## GaHf2Si [Amm2, orthorhombic]
ML-r2SCAN results
highest plasma frequency: 5.40 eV